Sr2FeY3O8 [P21]; ML-r²SCAN+U; B/G 2.0